* Mg2FeRuAg2 in P3m1, no. 156: ML-r2SCAN meta-GGA plasma energy 4.29 eV
* CaCuNiTe3 in Cmcm, no. 63: ML-r2SCAN meta-GGA plasma energy 2.59 eV
* SrAg2Al in Pnma, no. 62: ML-r2SCAN meta-GGA plasma energy 2.84 eV
* Ir2MoAl in P4/mmm: ML-r2SCAN meta-GGA plasma energy 6.09 eV
* CrTaSe4 in P2/m, no. 10: ML-r2SCAN+rVV10 plasma energy 1.36 eV
* Mn2AgAu6 in C2/m: ML-r2SCAN meta-GGA plasma energy 5.16 eV
* Hf5Zr5N8 in Pm: ML-r2SCAN meta-GGA unscreened plasma frequency ω_p from the r²SCAN functional 3.21 eV
* IrPdSn6 in C2/m, no. 12: ML-r2SCAN meta-GGA plasma energy 3.66 eV
* GaAg in Cmcm, no. 63: ML-r2SCAN meta-GGA plasma energy 7.32 eV
* Ni2ZnSn in Fm-3m, no. 225: ML-r2SCAN, from the Fermi surface mean intraband plasma frequency 7.08 eV
* Zr2Pt9In in P4/mmm: ML-r2SCAN meta-GGA plasma energy 2.84 eV
* La2MnGaSn4Pd6 in P-4m2, no. 115: ML-r2SCAN meta-GGA plasma energy 4.09 eV
* Ca6Zn11Ga5Fe8 in C2, no. 5: ML-r2SCAN meta-GGA plasma energy 2.32 eV
* CaGa2In4 in I4/mmm: ML-r2SCAN meta-GGA plasma energy 6.33 eV
* CrMnAl2 in P4mm: ML-r2SCAN meta-GGA plasma energy 2.86 eV
* Hf3Ta8TiNb8 in I-4m2: ML-r2SCAN meta-GGA plasma energy 4.63 eV
* Fe12Si7Ge in R-3m: ML-r2SCAN meta-GGA plasma energy 2.48 eV
* CoCuGa2 in P4/mmm, no. 123: ML-r2SCAN meta-GGA plasma energy 5.83 eV
* Pt2Al9 in P21/c: ML-r2SCAN meta-GGA plasma energy 3.83 eV
* MgGaPtRh2 in R-3m: ML-r2SCAN meta-GGA plasma energy 5.27 eV
* ScTaMnZnGa in P-6m2: ML-r2SCAN meta-GGA plasma energy 2.54 eV
* Sc3Co4Si4 in Pm-3n: ML-r2SCAN meta-GGA plasma energy 2.45 eV
* KMn5Ge3 in Cmcm, no. 63: ML-r2SCAN meta-GGA plasma energy 1.79 eV
* Fe8Co2Cu in P-4, no. 81: ML-r2SCAN meta-GGA plasma energy 5.68 eV